Estimates, from a fitted model

For each compound: ML-estimated highest phonon frequency [cm⁻¹]; ML-estimated coefficient of thermal conductivity [W/(m K)]; ML-estimated Debye temperature θ_D [kelvins]
LaSe0.5S0.5 is 260, 26.2, 250
CIn3Dy4S12 is 670, 1.00, 251
LaHfNi intermetallic is 180, 4.59, 180
Mg7Sb10Cl8O18 is 690, 1.79, 286
Sc3CI5 (P-1) is 570, 1.51, 178
chromium(II) oxide (CrO) is 430, 15.2, 513
VLiPHO5 (P-1) is 2100, 3.73, 552
Tl3SbSe3 (R3m) is 200, 0.318, 107